These calculated values have been blurred a little, so none is exact.

This section concerns the interface of In0.5Al0.5As on In0.5Ga0.5As(001), whose conduction band offset (In0.5Al0.5As less In0.5Ga0.5As) in approximate HSE06 is about 0.64 eV.
At the approximate HSE06 level, the conduction band offset (AlN less GaN) for the AlN/GaN(0001) heterojunction is 1.29 eV.
Note on the AlAs/GaAs(001) heterojunction: conduction band offset (AlAs less GaAs) with approximate r2SCAN is 0.4 eV.
For the conduction band offset (In0.25Ga0.75N less GaN) of the interface of In0.25Ga0.75N on GaN(0001), approximate r2SCAN yields about -0.53 eV.
Within approximate HSE06, the conduction band offset (In0.25Ga0.75As less GaAs) for the In$_{0.25}$Ga$_{0.75}$As/GaAs(001) heterojunction comes to -0.23 eV.
Checked the approximate HSE06 conduction band offset (GaP less Si) for the GaP/Si(001) interface and got 0.38 eV.
For reference, the approximate r2SCAN conduction band offset (InAs less GaSb) for the InAs/GaSb(001) heterojunction is -0.8 eV.
